Surrogate-model predictions

SrCaSi(100) on a Sn₂S₃(001) substrate
functional: ML-r2SCAN+rVV10
work per unit area to separate the interface into two free surfaces: 1.86 J/m^2

R3m NiS(11-20) on P6/mmm LaZn5(0001)
functional: ML-r2SCAN+rVV10
work per unit area to separate the interface into two free surfaces: 1.95 J/m^2

MgTe₂(100) on a Pb₃O₄(100) substrate
functional: ML-r2SCAN+rVV10
work per unit area to separate the interface into two free surfaces: 0.74 J/m^2

Al(111) on a Bi₂Te₃(0001) substrate
functional: ML-r2SCAN+rVV10
remark: this method failed a lab check: work of separation
work per unit area to separate the interface into two free surfaces: 0.49 J/m^2

NdTe(100) on a Nb₃Si(100) substrate
functional: ML-r2SCAN+rVV10
work per unit area to separate the interface into two free surfaces: 1.99 J/m^2

SrPd₅(101̄0) on a TaRu(110) substrate
functional: ML-r2SCAN+rVV10
work per unit area to separate the interface into two free surfaces: 4.61 J/m^2

film of Sn(100) on MgTiO₃(0001)
functional: ML-r2SCAN+rVV10
remark: this method failed a lab check: a work of adhesion's change between two substrates
reversible work per unit area to separate the interface into two free surfaces: 0.56 J/m^2

Cmcm ZrGe2(010) on P-3m1 PtSe2(0001)
functional: ML-r2SCAN+rVV10
work per unit area to separate the interface into two free surfaces: 1.36 J/m^2

Nb₃Te(110) on a ZrS₃(001) substrate
functional: ML-r2SCAN+rVV10
remark: this method failed a lab check: work of separation
work per unit area to separate the interface into two free surfaces: 3.57 J/m^2

PdCoO₂(011̄2) on a Mg(101̄0) substrate
functional: ML-r2SCAN+rVV10
work per unit area to separate the interface into two free surfaces: 2.47 J/m^2

Na₂O(110) on an AgCuS(010) substrate
functional: ML-r2SCAN+rVV10
work per unit area to separate the interface into two free surfaces: 0.62 J/m^2

ScSi(010) on an YPt₂(100) substrate
functional: ML-r2SCAN+rVV10
work per unit area to separate the interface into two free surfaces: 2.88 J/m^2